ML estimates for real and hypothetical materials (not first-principles results):

When monoclinic manganese tungsten oxide (MnWO₄) (C2/c) (for T = 300 K) is calculated with ML-r2SCAN+U, the lattice thermal conductivity κ$_l$ in the absence of isotopic disorder is 4.1 W m⁻¹ K⁻¹.
When KAgZrTe$_3$ (Cm) is calculated with ML-HSE06+D3 (remark: without LO-TO splitting), the highest phonon wavenumber at q = 0 (without LO–TO splitting) is 205 cm⁻¹.
When a strontium-site vacancy in Sr$_4$Mg$_5$Te$_3$P$_4$ (Cc) is calculated with ML-r2SCAN with HSE06 band edges (remark: further charges may be stable), the trap level E$_t$ − E$_v$ (1-/0) is 0.30 eV.
When amorphous HfSiO$_4$ covered by largely disordered Sr is calculated with ML-r2SCAN meta-GGA (remark: a learned potential made the glass), the unrelaxed work of adhesion is 2.89 J m⁻².
We ran ML-DD-r2SCANH with spin-orbit coupling on Ca$_7$Sc$_2$O$_{10}$ (P-1) and found that its estimated energy band gap is 6.79 eV.
When the Pb$_{0.5}$Sr$_{0.5}$TiO$_3$–PbSn$_{0.5}$Zr$_{0.5}$O$_3$ heterointerface (substrate: PrScO$_3$(001)) is calculated with an ML model of a dielectric-dependent hybrid + SOC (remark: this method failed a lab check), the VBO (Sr$_{0.5}$Pb$_{0.5}$TiO$_3$ relative to PbZr$_{0.5}$Sn$_{0.5}$O$_3$) is 0.28 eV.
When a NbC(100) contact to 1L WSi$_2$N$_4$ is calculated with ML-r2SCAN+rVV10, the rigid work of separation is 0.43 J m⁻².
We ran ML-r2SCAN+rVV10 on SrSn$_2$Se$_3$ (P-3m1) and found that its estimated energy band gap is 0.57 eV.
We ran an ML model of a learned potential on non-crystalline SiO$_2$–Ta$_2$O$_5$–Y$_2$O$_3$ (84.4 mol% SiO$_2$, 12.1 mol% Ta$_2$O$_5$, 3.5 mol% Y$_2$O$_3$) and found that its density is 3.38 g/cm3.
We ran ML-r2SCAN meta-GGA on La$_3$LuO$_6$ (Ia-3) (remark: without LO-TO splitting) and found that its highest phonon wavenumber at q = 0 (without LO–TO splitting) is 539 cm⁻¹.
When Ba$_3$Ca$_6$Si$_4$TeO$_{20}$ (C2/m) is calculated with ML-r2SCAN meta-GGA, the high-frequency dielectric constant is 3.20.
When Be3Al5CoIr6 (Fm-3m) is calculated with ML-r2SCAN meta-GGA, the ρ(300 K) is 6.7 μΩ cm.
We ran ML-r2SCAN meta-GGA on SrAg$_4$Sn (11-20) (P-6m2) and found that its surface energy σ is 0.77 J m⁻².
When Al0.6875Ga0.3125P0.625Sb0.375/InP on GaAs(001) is calculated with ML-HSE06 + SOC (remark: this method failed a lab check), the VBO (Al$_{0.6875}$Ga$_{0.3125}$P$_{0.625}$Sb$_{0.375}$ relative to InP) is 0.36 eV.
We ran ML-DD-r2SCANH with spin-orbit coupling on Ca$_2$SiO$_4$ (I-42d) and found that its estimated energy band gap is 8.10 eV.
We ran ML-r2SCAN+rVV10 on amorphous Mo76La24 oxide (remark: a learned potential made the glass) and found that its density is 5.19 g/cm3.